In place of calculations or measurements, all entries below give a machine-learned model's estimate of what the named method would yield. Some random noise has been added.

As for one Ag atom in an interstitial position sitting between the Ga film and the Si(110) surface (remark: an idealized interface), the best-site segregation energy (interface minus semiconductor interior) with ML-predicted DFT-r2SCAN comes out at -2.81 eV.
In the ML-predicted DFT-HSE06 description of a pair made of a substitutional silver impurity at the molybdenum site and an interstitial chromium atom (Ag_Mo–Cr_i) in 2H-molybdenum disulfide, the pairing energy (positive means attraction) for neutral pair from neutral constituents is 2.1 eV.
At the ML-predicted DFT-r2SCAN level, the segregation energy (energy change on moving the dopant from inside the semiconductor to its most stable interface site) for the Te-on-Ge substitution at the Ge(001) face beneath a layer of Ti$_{2}$AlC (remark: an idealized interface) is -2.82 eV.
The ML-predicted DFT-r2SCAN value of the relaxed separation energy per unit area for GaN(10$\bar{1}$0) (wurtzite structure) coated with Bi(0001), with N at a dose of 9.9e14 cm^-2 at the boundary (remark: not checked against measurements) is 0.3 J/m^2.
As for F on O's site next to interstitial C in ceria (CeO2) (Fm-3m), the Eb (neutral pair from neutral constituents, > 0 is attractive) with ML-predicted DFT-HSE06 comes out at about 2.09 eV.
The entry for the a-Al$_{2}$Ti$_{2}$O$_{7}$/Si(001) interface with the Sb_Si substitutional defect (remark: an idealized interface; a learned potential made the glass) records the ML-predicted DFT-r2SCAN minimum segregation energy (interface minus semiconductor interior, at the most favourable site) as about -0.5 eV.
The work of separation obtained with ML-predicted DFT-r2SCAN for Co(0001) on WSi$_{2}$(001) (molybdenum disilicide structure) with 8.1 C atoms per square nanometre where the two meet (remark: not checked against measurements) is 3.26 J/m^2.
[ML-predicted DFT-r2SCAN] The segregation energy for the ZrGe$_{2}$ (C49)/SiGe(110) interface with interstitial B (remark: an idealized interface) is -3.52 eV.
The short answer is that the ML-predicted DFT-HSE06 incremental binding energy (separate cluster and interstitial minus the combined complex, all neutral) for the Cl interstitial held at a complex of one vacancy and one Sb on adjoining lattice sites in Si (silicon) is 3.3 eV.
